Learned estimates of DFT results for real and hypothetical materials

In0.375Al0.25Ga0.375As/InxGa1−xAs (x = 0.4375), pseudomorphic on GaAs(110) by ML-HSE06+SOC (remark: this method failed a lab check) -> hole barrier from the first layer into the second -0.16 eV
AlxGa1−xAs (x = 0.125)/In0.25Al0.5625Ga0.1875As, pseudomorphic on InP(001) by ML-HSE06+SOC (remark: this method failed a lab check) -> hole barrier from the first layer into the second 0.33 eV
Si0.0625Ge0.9375/Zn0.8125Mg0.1875S0.1875Se0.8125 on Ge(001) by ML-HSE06+SOC (remark: this method failed a lab check) -> hole barrier from the first layer into the second 1.70 eV
GaP1−xSbx (x = 0.8125)/InAs, pseudomorphic on GaSb(001) by ML-HSE06+SOC (remark: this method failed a lab check) -> hole barrier from the first layer into the second 0.52 eV
InxGa1−xAs (x = 0.8125)/AlxGa1−xAs (x = 0.1875), pseudomorphic on InP(001) by ML-HSE06+SOC (remark: this method failed a lab check) -> hole barrier from the first layer into the second 0.03 eV
In0.125Ga0.875As0.9375P0.0625/Al0.5625Ga0.4375As0.4375Sb0.5625 on GaAs0.875Sb0.125(001) by ML-HSE06+SOC (remark: this method failed a lab check) -> hole barrier from the first layer into the second -0.43 eV
In0.5625Al0.0625Ga0.375As/In0.625Al0.375As0.875Sb0.125, pseudomorphic on Al0.25Ga0.75Sb(110) by ML-HSE06+SOC (remark: this method failed a lab check) -> hole barrier from the first layer into the second 0.06 eV
In0.4375Al0.1875Ga0.375P/Zn0.25Cd0.125Mg0.625S0.875Te0.125 on GaAs(001) by ML-HSE06+SOC (remark: this method failed a lab check) -> hole barrier from the first layer into the second 0.79 eV